Values estimated by a neural network for known or invented materials

CoGaTeO6 (P4_2nm) by ML-r2SCAN+U (remark: without LO-TO splitting) → highest-frequency Γ mode without LO–TO splitting 810 cm⁻¹
TmMg(110)/YOF(0001), coincidence cell 2 by ML-r2SCAN+rVV10 with HSE06 band edges (remark: this method failed a lab check; 4f levels left out) → ΦBn 1.40 eV
Ag2ThI6 (C2/m) by ML-DD-r2SCANH with spin-orbit coupling → estimated bandgap energy 3.63 eV
film of Li2Se(111) on SiC(110) [F-43m] by ML-r2SCAN+rVV10 with HSE06 band edges → valence band offset Ev(Li2Se) − Ev(SiC) -0.21 eV
K3Ag2Br7 (I4/mmm) by ML-r2SCAN+rVV10 → ΔEf -1.17 eV per atom
amorphous Zr85W15 oxide by ML-r²SCAN (remark: a learned potential made the glass) → DC dielectric constant 21.6
La3Mo4O16F (P-1), antisite oxygen on the fluorine sublattice (OF) by ML-r2SCAN with HSE06 band edges (remark: further charges may be stable) → (+/0) CTL above the VBM 1.33 eV
Fd-3m Ge(111) on I4/mmm Sr4As2O(001) by ML-r2SCAN+rVV10 (remark: this method failed a lab check) → work of separation per unit area 1.07 J m-2
CuBSe2(101) grown on MoO3(100) by ML-r2SCAN+rVV10 (remark: this method failed a lab check) → work of separation per unit area 0.49 J m-2
Hf6MoIr5 (Cmmm) by ML-r²SCAN → estimated bandgap energy 0.00 eV
CoGaAl (P2/m), (100) surface by ML-r²SCAN → γ_surf 1.38 J m-2
Sn2PdTeO6 (C2/c), neutral missing oxygen atom (VO), O-rich chemical potentials by ML-r²SCAN → formation enthalpy 2.57 eV
CdZr on amorphous HfO2 by ML-r²SCAN (remark: a learned potential made the glass; this method failed a lab check) → effective work function 3.54 eV
La4O4Se3(010) grown on Cu(111) by ML-r2SCAN+rVV10 (remark: this method failed a lab check) → work of separation per unit area 1.34 J m-2
CrSi/amorphous ZrO2 by ML-r²SCAN (remark: a learned potential made the glass; this method failed a lab check) → effective work function 4.09 eV
HgNi4Te5 (R3m) by ML-r2SCAN+rVV10 → estimated bandgap energy 0.00 eV